Pu2Ni; ML-estimated formation enthalpy; -0.21 eV/at.